Properties predicted by machine learning (not simulated directly)

formula & method & remark & hole barrier from the first layer into the second [eV] \\
\hline
SrTiO3/KTaxSb1−xO3 (x = 0.5) interface, (001) orientation, at the in-plane lattice constant of BaHf0.25Ti0.75O3 & an ML model of a dielectric-dependent hybrid + spin-orbit coupling & this method failed a lab check & 0.73 \\
β-(InxGa1−x)2O3 (x = 0.25)/β-AlxIn1−xGaO3 (x = 0.5) interface, (−201) orientation, at the in-plane lattice constant of β-Al0.5Ga1.5O3 & an ML model of a dielectric-dependent hybrid + spin-orbit coupling & this method failed a lab check & -0.09 \\
Sr0.5Pb0.5Zr0.25Hf0.75O3/KTaO3 interface, (001) orientation, at the in-plane lattice constant of Ba0.5Pb0.5Hf0.25Sn0.75O3 & an ML model of a dielectric-dependent hybrid + spin-orbit coupling & this method failed a lab check & 0.66 \\
β-Al0.25In0.5Ga1.25O3/β-Al0.75In0.5Ga0.75O3 interface, (010) orientation, at the in-plane lattice constant of β-Al1.5Ga0.5O3 & an ML model of a dielectric-dependent hybrid + spin-orbit coupling & this method failed a lab check & 0.11 \\
LaScO3/LiTaO3 interface, (001) orientation, at the in-plane lattice constant of K0.5Ag0.5Ta0.5Nb0.5O3 & an ML model of a dielectric-dependent hybrid + spin-orbit coupling & this method failed a lab check & 0.02 \\
BaxPb1−xTiO3 (x = 0.5)/BaZrxTi1−xO3 (x = 0.5) interface, (001) orientation, at the in-plane lattice constant of SrTiO3 & an ML model of a dielectric-dependent hybrid + spin-orbit coupling & this method failed a lab check & 1.13 \\
LaxY1−xScO3 (x = 0.5)/KxNa1−xSbO3 (x = 0.5) interface, (001) orientation, at the in-plane lattice constant of Ba0.5Ca0.5TiO3 & an ML model of a dielectric-dependent hybrid + spin-orbit coupling & this method failed a lab check & 0.69 \\
β-Al1.5Ga0.5O3/β-Al1.25In0.25Ga0.5O3 on β-Al0.5Ga1.5O3(001) & an ML model of a dielectric-dependent hybrid + spin-orbit coupling & this method failed a lab check & -0.11 \\
NaTaxSb1−xO3 (x = 0.75)/KTaxNb1−xO3 (x = 0.5) interface, (001) orientation, at the in-plane lattice constant of NaTa0.75Sb0.25O3 & an ML model of a dielectric-dependent hybrid + spin-orbit coupling & this method failed a lab check & -0.42 \\
NaSbO3/BaZrO3 interface, (001) orientation, at the in-plane lattice constant of K0.5Ag0.5TaO3 & an ML model of a dielectric-dependent hybrid + spin-orbit coupling & this method failed a lab check & -0.38 \\
YScO3/PbZrxHf1−xO3 (x = 0.75) interface, (001) orientation, at the in-plane lattice constant of NdScO3 & an ML model of a dielectric-dependent hybrid + spin-orbit coupling & this method failed a lab check & -0.72 \\
SrHfxSn1−xO3 (x = 0.5)/NaxAg1−xTaO3 (x = 0.5) interface, (001) orientation, at the in-plane lattice constant of PbHfO3 & an ML model of a dielectric-dependent hybrid + spin-orbit coupling & this method failed a lab check & -1.00 \\